Crystal  Symmetry  System  Functional  Swap energy ΔE_swap for two nearby atoms [eV]
GaCo2Te2  Pnma, No. 62  Co–Ga exchange defect, charge: 0  ML-r2SCAN+rVV10  1.8
MgTa2O6  P-31m, No. 162  Mg–Ta exchange defect, charge: 0  ML-r²SCAN  1.5
TlSeO2F  P2_1/m, No. 11  F–Se exchange defect, charge: 0  ML-r²SCAN  2.6
YHf7Se8  Fm-3m  Y and Hf on each other's sites, charge: 0  ML-r²SCAN  -0.1
Al5P3Se3  Pmm2, No. 25  P–Al exchange defect, charge: 0  ML-r2SCAN+rVV10  3.1
Al2Ni9Rh  P4/mmm  Ni and Rh on each other's sites, charge: 0  ML-r²SCAN  -0.2
Bi3Se2S  P-3m1, No. 164  Bi–Se exchange defect, charge: 0  ML-r2SCAN+rVV10  0.0
B4As3S4  P312, No. 149  B–As exchange defect, charge: 0  ML-r²SCAN  3.3